Pt (P6_3/mmc), Fe at infinite dilution by ML-r2SCAN -> solution enthalpy referenced to the pure solute element -1.35 eV